Surrogate-model predictions

| compound | space group | system | theory | remark | result |
|---|---|---|---|---|---|
| hexagonal La₂O₃ | P3̄m1 | C_La–Oᵢ pair | ML-predicted HSE06 | shallow levels aren't counted | transition level below conduction band (+3/+2) 4.58 eV |
| wurtzite GaN | P63mc | vacancy of Ga next to a vacancy of Ga | ML-HSE06 | - | binding energy (positive if they attract) (between neutral defects) 1.22 eV |
| alpha-quartz GeO₂ | - | C_Ge–Feᵢ pair | ML-estimated HSE06 | - | binding energy (positive if they attract) (C_Ge(0) + Fe_i(+2) → C_Ge–Fe_i(+2)) 1.39 eV |
| cubic diamond (C) | - | Au_C–Cuᵢ pair | ML-estimated HSE06 | - | binding energy (positive if they attract) (Au_C(-1) + Cu_i(+1) → Au_C–Cu_i(0)) 3.24 eV |
| β-Ga₂O₃ | - | Pdᵢ diffusion, q = 0 | ML-estimated HSE06 | - | migration barrier 0.3 eV |
| ferroelectric orthorhombic HfO₂ | - | Re_Hf–Sr_Hf pair | surrogate HSE06 | shallow levels aren't counted | transition level below conduction band (-2/-3) 1.15 eV |
| 2H-MoS₂ | - | C_Mo–Cl_S pair | surrogate HSE06 | - | binding energy (positive if they attract) (between neutral defects) 1.64 eV |
| α-quartz SiO2 | P3221 | Be on Si's site next to interstitial F | surrogate HSE06 | shallow levels aren't counted | transition level above valence band (+1/0) 0.74 eV |